However they are worded, all statements below give machine-learned estimates of the named method's results, not calculations or measurements. Some random noise has been added.

With exchange and correlation described by ML-predicted HSE06 hybrid DFT, the binding energy (positive if they attract) (between neutral defects) for Ge on Al's site next to Si on Al's site in wurtzite AlN (P63mc) is 0.86 eV.
Question: For the Pt–Al complex (Pt_Ge–Al_Si) in zinc-blende SiGe (long-range-ordered alloy), what is the binding energy (positive if they attract) (between neutral defects) in ML-predicted HSE06 hybrid DFT? Answer: about 0.37 eV.
Estimated complex binding energy (positive means attraction) for neutral defects for Mg at the Zr position paired with interstitial N in monoclinic ZrO2 (ML-predicted HSE06 hybrid DFT): 2.0 eV.
With the ML-predicted HSE06 hybrid DFT functional, the binding energy (positive if they attract) (between neutral defects) for a vacancy of Si next to O on Ge's site in zinc-blende SiGe (F-43m, an ordered alloy) works out to 2.14 eV.
